Predictions of a model fitted to DFT for possibly hypothetical materials (not calculations).

ML-r2SCAN run on (1-10) Sr16PdSn7O32 surface (space group P-1) finished: half the trace of the surface stress tensor (tensile positive) = 0.77 N/m
ML-r2SCAN run on (102) Ba3Ra3Ti2O10 surface (space group P4/nmm) finished: half the trace of the surface stress tensor (tensile positive) = 0.71 N/m
ML-r2SCAN run on YTi3Co2Cu6Pd12 (space group P422), (110) surface finished: half the trace of the surface stress tensor (tensile positive) = 1.64 N/m
ML-r2SCAN run on CHfP2 (space group R-3m), (0001) surface finished: half the trace of the surface stress tensor (tensile positive) = 0.49 N/m
ML-r2SCAN+rVV10 run on (10-1) Ba2MgAsN surface (space group P2_1/m) finished: half the trace of the surface stress tensor (tensile positive) = 0.51 N/m
ML-r2SCAN run on (02-21) TlCrS2 surface (space group R3m) finished: half the trace of the surface stress tensor (tensile positive) = 0.33 N/m
ML-r2SCAN run on (001) TlNi6S4 surface (space group I4/mmm) finished: half the trace of the surface stress tensor (tensile positive) = 0.63 N/m
ML-r2SCAN run on (0001) CaIr2Si2 surface (space group P3_221) finished: half the trace of the surface stress tensor (tensile positive) = 0.43 N/m
ML-r2SCAN run on molybdenum diboride (MoB2) (space group C2/m), (001) facet finished: half the trace of the surface stress tensor (tensile positive) = 2.49 N/m
ML-r2SCAN run on (211) Hf2Zn surface (space group I4/mmm) finished: half the trace of the surface stress tensor (tensile positive) = 2.11 N/m
ML-r2SCAN+rVV10 run on (0001) Ni2Te surface (space group P-3m1) finished: half the trace of the surface stress tensor (tensile positive) = 0.31 N/m
ML-r2SCAN run on (110) LaCu2O4 surface (space group C2/c) finished: half the trace of the surface stress tensor (tensile positive) = 0.59 N/m